Estimates for ideal, clean interfaces

When Ir4Si5(001)/B6P(0001) is calculated with estimated r2SCAN+rVV10 (remark: this method failed a lab check: work of separation), the work of separation is 3.7 J m⁻².

We ran estimated r2SCAN+rVV10 on Nb3S4(11-20)/Cu3Al(100) and found that its work of separation is 1.2 J m⁻².

We ran estimated r2SCAN+rVV10 on a La(001) coating on B-terminated rhenium diboride-structured ReB2(0001) (remark: this method has passed no lab check, and failed one on pairs that react) and found that its work of separation is 3.5 J m⁻².

When Pm-3m LiTl(110) on Pnma SrZnO2(001) is calculated with estimated r2SCAN+rVV10 (remark: this method failed a lab check: work of separation), the work of separation is 1.3 J m⁻².

When rhombohedral Ga2O3(0001)/SnSe2(0001) is calculated with estimated r2SCAN+rVV10, the work of separation is 0.4 J m⁻².

When Ni3Si(100)/Ni2In3(01-11) is calculated with estimated r2SCAN+rVV10, the work of separation is 3.1 J m⁻².

We ran estimated r2SCAN+rVV10 on P4/mmm MnAl(001) on Pm-3m SrTl(110) and found that its work of separation is 1.8 J m⁻².

We ran estimated r2SCAN+rVV10 on P-4m2 Si3Ge(110) [diamond structure (100)] on P-4m2 InGaP2(112) [zincblende (110)] and found that its work of separation is 1.5 J m⁻².